Estimates, from a fitted model

# ML-estimated Poisson ratio; ML-estimated average atomic volume [Å³]; ML-estimated Debye temperature [K]; ML-estimated shear modulus [GPa]
Ca1 Ge2 Mg1 O6 | 0.27 11.73 519 62
Ni3 Si4 | 0.31 12.66 495 74
O1 Si2 V2 | 0.25 12.34 571 89
Lu4 O4 Se4 Ti1 | 0.29 18.31 263 39.7
Y₀.₀₁Mg₃.₃₉Cd₀.₁Sb₂ | 0.33 25.9 227 16.1
Al4 C4 Ce1 | 0.21 12.50 643 101
Na2 O3 Zr1 | 0.23 12.64 528 56
ZrC₀.₉₅₀₄P₀.₀₀₉₆ (Fm-3m, no. 225) | 0.19 13.23 712 169
KCd2I5 | 0.30 39.7 106 6.0
As1 Mo1 V1 | 0.28 14.59 430 97
SnCr2 | 0.28 15.56 342 53
La3Ti2V2O | 0.32 22.0 207 24.9
DyFe₂.₃₃Al₀.₆₇ | 0.28 16.07 325 51
Au1 C4 Mg1 N4 | 0.41 20.1 182 6.6
C6 N6 Ni2 O7 Si1 | 0.29 15.18 359 17.7
Mg2Sc4Si3O14 | 0.28 10.90 702 82
Ge1 Pt3 | 0.37 14.82 237 59
Cd1 La2 (I4/mcm, no. 140) | 0.30 32.8 156 16.1
Ir3 Sb1 (Pm-3n, no. 223) | 0.34 15.54 261 94
PtS3O8 | 0.24 14.86 233 13.0
SnBiSc | 0.30 25.3 213 30.8
Cu3 Yb5 | 0.30 26.6 152 14.0
Al0.97V0.03 (Fm-3m) | 0.29 16.90 444 35.2
Pr2SrAl2O7 | 0.23 11.83 570 106
Co3 N1 | 0.32 9.86 429 78
AlLaPd | 0.35 21.9 227 26.7
Ho1 Nb1 O7 Pr2 | 0.27 13.96 423 73
F1 Hf1 N1 Ti1 | 0.27 12.20 411 95
Re₀.₄₅Al₀.₅₅ | 0.24 14.15 445 132
K3Ta2F13 | 0.32 15.30 199 9.7
H6 Hf6 N4 Sr1 | 0.23 11.12 421 97
Ag2 Ga1 Rb1 S1 Te2 | 0.31 28.9 150 11.1